Surrogate-model predictions

Task: estimate the ML-HSE06 result for Mn at a Zr site paired with a Sn_Zr substitution in monoclinic ZrO2 (remark: shallow levels aren't counted).
Answer: transition level below conduction band (-1/-2) 2.34 eV

Q: What does ML-HSE06 give for the first-neighbour pair formed by a single P atom replacing O and the O monovacancy in HfO2 (space group Pca21) (remark: shallow levels aren't counted)?
A: The transition level below conduction band (+7/+5) is 4.55 eV.